{"formula": "non-crystalline Zr47Ta38Ti15", "xc": "ML-r2SCAN", "remark": "a learned potential made the glass; the modulus is about 15% above a fully relaxed glass's", "elastic modulus [GPa]": 79}